Surrogate-model predictions

surrogate HSE06 hybrid DFT gives an interstitial Co atom complexed with Ta replacing B (Co_i–Ta_B) in h-BN a binding energy (positive if they attract) (Ta_B(0) + Co_i(+1) → Ta_B–Co_i(+1)) of 1.17 eV. ML-HSE06 hybrid DFT predicts that an interstitial Cl atom complexed with Mg replacing Si (Cl_i–Mg_Si) in 4H-SiC [P6_3mc, hexagonal] has a binding energy (positive if they attract) (Fermi level at the valence band's top) of 1.08 eV. ML-r2SCAN meta-GGA predicts that Sr migration by the vacancy mechanism in Mo [Im-3m] (bcc, on Mo's site, paired with a vacancy of Mo) has a migration barrier of 1.76 eV. ML-predicted HSE06 hybrid DFT predicts that W replacing Zr complexed with Ga replacing Zr (WZr–GaZr) in monoclinic ZrO2 [P2_1/c, monoclinic] has a binding energy (positive if they attract) (Ga_Zr(-1) + W_Zr(+2) → Ga_Zr–W_Zr(+1)) of 0.74 eV. ML-HSE06 hybrid DFT gives an interstitial Li atom complexed with Si replacing Hf (Li_i–Si_Hf) in baddeleyite-type HfO2 a binding energy (positive if they attract) (Si_Hf(-2) + Li_i(+1) → Si_Hf–Li_i(-1)) of 1.45 eV. ML-predicted HSE06 hybrid DFT gives Cl on N's site next to Zn on Al's site in wurtzite AlN [P63mc] (remark: shallow levels aren't counted) a transition level below conduction band (+1/-1) of 0.36 eV. ML-estimated HSE06 hybrid DFT gives P replacing F complexed with Li replacing Ca (PF–LiCa) in alpha-CaF2 a binding energy (positive if they attract) (Li_Ca(-1) + P_F(+2) → Li_Ca–P_F(+1)) of 2.58 eV. surrogate HSE06 hybrid DFT gives an interstitial H atom complexed with Cu replacing In (H_i–Cu_In) in bixbyite In2O3 a binding energy (positive if they attract) (Cu_In(-2) + H_i(+1) → Cu_In–H_i(-1)) of 1.44 eV. ML-predicted HSE06 hybrid DFT gives an interstitial O atom complexed with Al replacing B (O_i–Al_B) in cubic BAs [F-43m, cubic] a binding energy (positive if they attract) (Al_B(0) + O_i(0) → Al_B–O_i(0)) of 0.18 eV. ML-estimated r2SCAN meta-GGA gives As migration by the interstitial mechanism in ZnTe [F-43m] (zinc-blende, charge +1) a migration barrier of 0.45 eV. ML-estimated HSE06 hybrid DFT predicts that an interstitial Co atom complexed with Sn replacing Zn (Co_i–Sn_Zn) in wurtzite ZnO [P6_3mc, hexagonal] (remark: shallow levels aren't counted) has a transition level below conduction band (+4/+3) of 1.98 eV. ML-predicted HSE06 hybrid DFT gives Ti on Ge's site next to interstitial Fe in rutile GeO2 [P42/mnm] (remark: shallow levels aren't counted) a transition level below conduction band (+3/+2) of 2.97 eV. ML-predicted HSE06 hybrid DFT predicts that Mg replacing In complexed with Ag replacing In (MgIn–AgIn) in CuAu-I ordered In0.5Ga0.5As (ordered arrangement of the alloy atoms) has a binding energy (positive if they attract) (Fermi level at the valence band's top) of 0.09 eV. surrogate HSE06 hybrid DFT gives an interstitial H atom complexed with P replacing O (H_i–P_O) in rutile SnO2 a binding energy (positive if they attract) (between neutral defects) of 1.65 eV. ML-predicted HSE06 hybrid DFT gives an interstitial Na atom complexed with Hf replacing Ga (Na_i–Hf_Ga) in zinc-blende GaAs [F-43m, cubic] a binding energy (positive if they attract) (Hf_Ga(+1) + Na_i(+1) → Hf_Ga–Na_i(+2)) of -0.24 eV. ML-HSE06 hybrid DFT predicts that Hf replacing Ti complexed with F replacing O (HfTi–FO) in tetragonal SrTiO3 has a binding energy (positive if they attract) (Fermi level at mid-gap) of -0.18 eV. estimated r2SCAN meta-GGA gives Pt migration by the interstitial mechanism in GaP [F-43m] (zinc-blende, charge 0) a migration barrier of 0.66 eV. ML-estimated HSE06 hybrid DFT gives La replacing Si complexed with Cu replacing Si (LaSi–CuSi) in hafnon (HfSiO4) a binding energy (positive if they attract) (Cu_Si(0) + La_Si(0) → Cu_Si–La_Si(0)) of 0.86 eV. ML-HSE06 hybrid DFT gives an interstitial Li atom complexed with C replacing S (Li_i–C_S) in 2H-WS2 [P6_3/mmc, hexagonal] (remark: shallow levels aren't counted) a transition level above valence band (0/-1) of 0.47 eV. surrogate HSE06 hybrid DFT gives Al on Zr's site next to Sr on Zr's site in HfZrO4 [Pc] (an ordered alloy) (remark: shallow levels aren't counted) a transition level below conduction band (0/-1) of 4.57 eV. ML-estimated HSE06 hybrid DFT gives an interstitial Be atom complexed with O replacing N (Be_i–O_N) in wurtzite GaN [P6_3mc, hexagonal] (remark: shallow levels aren't counted) a transition level above valence band (+3/+1) of 2.56 eV. ML-HSE06 hybrid DFT gives Cl hopping between interstitial positions in La2O3 [P-3m1, trigonal] (hexagonal, charge state +1) a migration barrier of 1.25 eV. surrogate HSE06 hybrid DFT gives an interstitial K atom complexed with a S-site vacancy (K_i–V_S) in 2H-MoS2 [P6_3/mmc, hexagonal] a binding energy (positive if they attract) (v_S(0) + K_i(+1) → v_S–K_i(+1)) of 0.39 eV. ML-estimated HSE06 hybrid DFT predicts that C on Al's site next to interstitial Na in alpha-Al2O3 [R-3c] has a binding energy (positive if they attract) (Fermi level at mid-gap) of 0.46 eV. estimated HSE06 hybrid DFT predicts that La on Si's site next to Mn on Si's site in beta-Si3N4 [P63/m] (remark: shallow levels aren't counted) has a transition level above valence band (0/-1) of 1.88 eV. ML-estimated HSE06 hybrid DFT predicts that Mo on Ga's site next to Si on Ga's site in β-Ga2O3 [C2/m] (remark: shallow levels aren't counted) has a transition level above valence band (+3/+2) of 1.78 eV. ML-HSE06 hybrid DFT gives an interstitial Co atom complexed with Ga replacing Ti (Co_i–Ga_Ti) in rutile TiO2 a binding energy (positive if they attract) (Ga_Ti(0) + Co_i(+3) → Ga_Ti–Co_i(+3)) of 0.45 eV. estimated HSE06 hybrid DFT gives Se replacing P complexed with B replacing In (SeP–BIn) in cubic InP [F-43m, cubic] a binding energy (positive if they attract) (B_In(0) + Se_P(+1) → B_In–Se_P(+1)) of 0 eV. estimated HSE06 hybrid DFT predicts that diffusion of O-site S via O vacancies in LiTaO3 [R3c, rhombohedral] (rhombohedral, charge state +2) has a migration barrier of 2.03 eV. ML-estimated HSE06 hybrid DFT gives an interstitial Ni atom complexed with a substitutional Ag dopant (Ni_i–Ag_Si) in diamond cubic Si [Fd-3m, cubic] a binding energy (positive if they attract) (between neutral defects) of 0.8 eV. estimated HSE06 hybrid DFT gives an interstitial O atom complexed with a native C interstitial (O_i–C_i) in cubic diamond (C) (remark: shallow levels aren't counted) a transition level above valence band (0/-1) of 3.89 eV. estimated HSE06 hybrid DFT gives Ge hopping between interstitial positions in YF3 [Pnma, orthorhombic] (orthorhombic, charge state +2) a migration barrier of 1.45 eV.